Values estimated by a neural network for real and hypothetical materials (not calculations).

Ba$_{3}$Mn$_{2}$Nb$_{2}$NiO$_{11}$ in Pna2$_{1}$ by ML-HSE06 -> formation energy -2.62 eV/atom
Ca5Ga4Ge2C2 in R-3m, (10-14) surface by ML-r2SCAN -> work function 3.25 eV
melt-quenched amorphous zirconium strontium oxide (Sr/(Zr+Sr) = 0.42) by ML-r²SCAN+rVV10 (remark: a learned potential made the glass) -> formation energy -3.52 eV/atom
Bi$_{8}$IrO$_{15}$ in P1 by ML-HSE06 -> electronic permittivity 6.40
Nb$_{2}$OS$_{10}$ in P2$_{1}$2$_{1}$2, substitutional P impurity at the S site (P$_\text{S}$) by ML-r²SCAN+rVV10 with HSE06 band edges (remark: further charges may be stable) -> transition level above valence band (+1/0) 0.16 eV
Y$_{3}$Ag$_{4}$Sn$_{4}$ in Immm by ML-r2SCAN -> plasma frequency 2.95 eV
HfGe on GaN(10-10) by ML-r2SCAN -> interface energy 0.59 J/m²
MgS/In$_{0.375}$Al$_{0.1875}$Ga$_{0.4375}$As interface on a (001) GaAs substrate by ML-HSE06 + SOC (remark: this method failed a lab check) -> electron barrier from the first layer into the second -0.64 eV